Rough figures, taken from calculations and perturbed at random

monoclinic HfO2 [P21/c], nearest-neighbor pair of an Y atom occupying a Hf site and substitutional N on the O sublattice by approximate HSE06 -> binding energy of the neutral pair 1.4 eV